Estimates, from a fitted model

Each compound, then its ML-estimated static dielectric constant
cesium ditungstate (Cs₂W₂O₇) | 17
NdTaSnO₆ | 22
rubidium trichlorostannate (RbSnCl₃) | 15
CoCeO₃ | 22
Y₀.₁₃VBi₀.₈₇O₄ | 34
Sr2Nb2S7 | 30
AlPTiO₆ | 10
SiMoO₄ | 10
Na2Sr2WSe4O2 | 11
Na₂Ge₃SnO₉ | 9
ErZrTaO₆ | 24
Ba3CuO4 (Fm-3m) | 20
BaCe₀.₆Bi₀.₃Al₀.₀₀₄In₀.₀₉₆O₂.₈ (No. 62) | 28
Mg2Ti(GeO4)2 | 16
Rb₃Au₂Br₉ (No. 150) | 9
Ga₃As₆H₅O₂₂ | 8.0
CaScFeSiO₆ | 15
CaNiO₂ | 13
Sr₀.₈₉Ca₀.₁₁FeO₂ | 17
NaGeBO₄ | 6.3
Sr₆La₃Nb₅Fe₄O₂₇ | 29
Si₀.₉Sn₀.₁Se | 13
lead(II) tellurate (PbTeO₄) | 26
NaTi₂AsO₆ (No. 161) | 43